Predictions of a model fitted to DFT.

Calculations on Cd(0001) on LiYF4(112) (scheelite structure) with ML-r2SCAN+rVV10 with HSE06 band edges yield an n-type Schottky barrier height of 3.64 eV. With ML-r2SCAN, we obtain for a MoH3Rh9C6O4(10-17) slab (space group No. 160) a WF of 5.04 eV. Calculations on an ordered PbZr0.2Ti0.8O3(210) slab (space group No. 75) with ML-r2SCAN+rVV10 yield an ionization potential (IP) of 5.68 eV. Calculations on Si34P66 glass (2.982 g/cc) with ML-r2SCAN+rVV10 (remark: a learned potential made the glass) yield a formation energy per atom (E_form) of 0.17 eV/atom.